Properties predicted by machine learning for possibly hypothetical materials (not first-principles results)

* CsOs12Si10Se2 (No. 123): ML-r2SCAN meta-GGA bulk modulus K 119 GPa
* Sc4Ni2SnGePt2 (No. 65): ML-r2SCAN meta-GGA electron-phonon resistivity at 300 K 34.4 micro-ohm cm
* Rh (Fm-3m), dilute Pt solute: ML-r2SCAN meta-GGA enthalpy of solution from the pure element -0.08 eV
* BaO(100) (Fm-3m) on top of CaZn2As2(10-11) (P-3m1): ML-r2SCAN+rVV10 (remark: this method failed a lab check) interfacial work of separation 0.85 J/m²